Ca2TeO5 (C2/c) was studied in ML-DFT-r2SCAN, where its max. phonon frequency equals 779 cm^-1.
Within ML-DFT-r2SCAN, Cd20Al2Nb3Ta2Th3 (P6/mmm) is found to have a D(EF) of 0.46 per eV per atom.
Within ML-DFT-r2SCAN, SnGa3Ba2 (P3m1) is found to have a (ρλ)_max (worst transport axis) of 62 ×10⁻¹⁶ Ω m².
Rb4Cr3Te12Mo9 (P6_3/m) was studied in ML-DFT-r2SCAN, where its optical dielectric constant (real part, 633 nm) equals 15.